Approximate values from a learned model for known or invented materials (not calculations).

ML-r²SCAN run on Am6COZr2 [Fm-3m] finished: reflectance at 450 nm = 50.8 %